Surrogate-model predictions

When cubic LaPd3 (111) grown on trigonal Sm2O2S (0001) is calculated with ML-estimated r2SCAN+rVV10 (remark: this method failed a lab check: work of separation), the work of separation is 1.19 J/m².